Estimated by a model fitted to DFT

[ML-predicted HSE06] monoclinic HfO2 [P21/c], Al on Hf's site next to interstitial O (remark: shallow levels aren't counted): transition level above valence band (+1/0) = 1.38 eV